Surrogate-model predictions

Within ML-estimated r2SCAN+rVV10, AgMg(110) on a NbSi₂(0001) (C40 structure) substrate (remark: this method has passed no lab check, and failed one on pairs that react) is found to have a work of separation of 2.29 J/m².